Estimates, from a fitted model

Table. ML-estimated thermal conductivity k [W m⁻¹ K⁻¹].
Tl₉LaTe₆ (space group #140) is 0.433
RbLaTi₂O₆ is 2.10
Y₀.₂₂In₀.₇₈N is 13.7
KY(MoO4)2 is 3.06
GaP₀.₂₁Sb₀.₇₉ is 7.4
In₀.₆₈Yb₁.₃₂Si₂O₇ is 3.94
AgSeF₅ (space group #62) is 0.409
Na₅InS₄ is 2.08
NaLaSn₂O₆ (space group #221) is 4.32
Cs₃In₂I₉ is 0.343
BrPt is 9.4
AsN₂Na is 13.1
CsAsC₄O₈ is 1.70
Ca₃Cd₆In₂Sb₈ is 1.13
Er6FeW2 is 1.35
Ho0.97Cr0.03InO3 is 6.8
Hf3Sb4Pd3 (space group I-43d) is 2.37
VSiTe3 is 1.43
PdP₃ (space group #204) is 9.5
ZnI (space group #216) is 2.56
CeP₆S₈ is 1.91
Zr₃Rh₃As₄ is 4.10
Ca₂Te₃Ag₂O₁₂ is 3.02
Ba₀.₉Sr₀.₁F₂ is 3.58